Neural-network predictions for materials that may not exist (not calculations):

ML-r2SCAN+rVV10 predicts that SrSe2F10 [C2/c] (remark: without LO-TO splitting) has a highest zone-center phonon of 659 cm⁻¹.
ML-r²SCAN predicts that TiZnCu2Ge3Pb3S10 [#2] (remark: without LO-TO splitting) has a highest zone-center phonon of 374 cm⁻¹.
ML-r²SCAN predicts that RhBO3 [#167] (remark: without LO-TO splitting) has a highest zone-center phonon of 1250 cm⁻¹.
ML-r²SCAN predicts that Ti2FeCoSb2 [#122] (remark: without LO-TO splitting) has a highest zone-center phonon of 286 cm⁻¹.